Machine-learning estimates, not calculations

Q: What does surrogate HSE give for the (P_Ga–In_Ga) defect complex in zinc-blende gallium(III) arsenide (remark: shallow levels aren't counted)?
A: The Ec − ε(+1/0) is 0.52 eV.

Task: estimate the ML-HSE result for the (Si_N–K_Si) defect complex in beta-silicon nitride (remark: shallow levels aren't counted).
Answer: Ec − ε(-2/-4) 0.77 eV

Q: What does ML-HSE give for the (Ba_In–Ba_In) defect complex in zinc-blende indium(III) phosphide (remark: shallow levels aren't counted)?
A: The Ec − ε(0/-1) is 0.83 eV.

Q: What does ML-HSE give for the (Fe_i–Ag_Si) defect complex in silicon-I (remark: shallow levels aren't counted)?
A: The Ec − ε(+1/0) is 0.61 eV.

Task: estimate the surrogate HSE result for the (Na_i–Na_i) defect complex in α-quartz silicon dioxide (P3_221) (remark: shallow levels aren't counted).
Answer: Ec − ε(+2/0) 2.65 eV